# Machine-learning estimates (not first-principles results)

BeCO3 (P4122), interstitial Fe
functional: an ML model of the study of a defect (r²SCAN, against HSE06's band edges)
remark: further charges may be stable
defect formation energy E_f (E_F at midgap, most favorable chemical potentials): 3.87 eV

InGa3P4 (P-43m), Co on Ga's site
functional: an ML model of the study of a defect (r²SCAN, against HSE06's band edges)
remark: further charges may be stable
defect formation energy E_f (E_F at midgap, most favorable chemical potentials): 1.07 eV